Task: estimate the ML-r2SCAN result for Be in hcp Co at 400 K.
Answer: free energy of solute segregation to grain boundaries -0.30 eV